The numbers that follow are not calculations or measurements: all are machine-learned estimates of what the specified method would give. Some random noise has been added.

Using surrogate HSE06, we find that the neutral binding energy (referenced to the two isolated neutral defects, positive if pairing is favoured) for a complex of Mn at an interstitial site and substitutional Bi on the Ge site at nearest-neighbour separation in SiGe, ordered as zinc blende (the real alloy is random) is 0.3 eV.
With surrogate HSE06, the binding energy (drop in energy from two distant neutral defects to one neutral pair) for a single Y atom replacing Si next to an interstitial Ag atom in β-Si3N4 is 4.45 eV.
Within the surrogate r2SCAN approximation, the relaxed separation energy per unit area for Al3Sc(111) bonded to TaSi2(0001) (C40 structure) with an amount of Mg equivalent to 0.50 ML in between (remark: not checked against measurements) takes the value 1.7 J/m2.
The surrogate r2SCAN value of the work of adhesion (energy per area to part the interface into relaxed surfaces, leaving the impurity where the energy is lower) for Sn(100) on V-ended 211 MAX-type V2AlC(0001) with Cr at a coverage of 1/2 ML where the two meet (remark: not checked against measurements) is about 3.3 J/m2.
The table lists the surrogate r2SCAN interfacial dopant segregation energy for As on the Si sublattice at the interface between amorphous Al0.6Si0.4O1.7 and Si(001) (remark: an idealized interface; a learned potential made the glass) as about -0.4 eV.
For a system consisting of HfO2(101) (tetragonal zirconia structure) covered first with 6.7 F atoms per square nanometre and then with TiAl(101) (remark: not checked against measurements), the surrogate r2SCAN relaxed work of separation (impurity left on the energetically preferred surface) is 0.6 J/m2.
If you need the neutral binding energy (referenced to the two isolated neutral defects, positive if pairing is favoured) for bixbyite Y2O3 containing the Al_Y substitutional defect and Te substituting for O as nearest neighbours, surrogate HSE06 gives 2.1 eV.
At the surrogate HSE06 level, the pairwise binding energy for the Sn_Si substitutional defect and one Zn atom in place of a host Si atom side by side in silicon (remark: all defects neutral) is 0.25 eV.
Modelling an extra Zn atom between lattice sites at the Ge(001) face beneath a layer of PtGe2 (remark: an idealized interface) with surrogate r2SCAN, one finds that the best-site segregation energy is -2.53 eV.
At the surrogate HSE06 level, the cluster binding energy (isolated neutral vacancy and dopants minus the neutral cluster) for the vacancy-dopant cluster SnC2V in Si (Fd-3m) is 2.29 eV.
Evaluating the trap binding energy (last interstitial only, all species neutral, positive if trapped) for the B4V complex in Ge after capturing an interstitial Ni atom with surrogate HSE06 gives about 1.6 eV.
Based on surrogate r2SCAN+rVV10, the relaxed work of adhesion for the In(101)/MoN(0001) (δ-MoN structure) junction incorporating 1.15 ML of S (remark: this method has passed no lab check, and failed one on pairs that react) is estimated at about 1.64 J/m2.
When the 1NN complex of Au at a site normally held by Ti with an interstitial Mn atom in anatase TiO2 is treated with surrogate HSE06, the defect-pair binding energy (all species neutral, positive for attraction) is 4.04 eV.
